| formula | symmetry | theory | elastic stiffness constant C13 [GPa] |
|---|---|---|---|
| CaMg₂Ni₂O₈ | Pbca, no. 61 | ML-r2SCAN+U | 74 |